Throughout this document, values are a machine-learned model's estimates of what the named functional would produce, not calculations or measurements. Some random noise has been added.

According to ML-predicted HSE06, the neutral-pair binding energy (positive when the pair is more stable than its separate neutral parts) for substitutional Al on the Si site in the first coordination shell of the Cu_i defect in Si (Fd-3m) equals about 1.39 eV.
Result for a single Na atom replacing Ga with S on the As sublattice as its nearest neighbour in zinc-blende GaAs (remark: all defects neutral), ML-predicted HSE06 level, defect-defect binding energy: 2.6 eV.
ML-predicted HSE06 puts the defect-pair binding energy for the nearest-neighbour pair of the Na interstitial and substitutional Na on the Si site in Si3N4 (P63/m) (remark: all defects neutral) at 4.96 eV.
ML-predicted r2SCAN puts the interface segregation energy for substitutional Se on the Ge site at the junction of Os and Ge(111) (remark: an idealized interface) at -1.7 eV.
